# Output of a DFT surrogate for possibly hypothetical materials

[ML-r²SCAN] YGeNi4 (F-43m): absorption of a small sphere in water (400 to 700 nm) = 17.4 μm²/μm³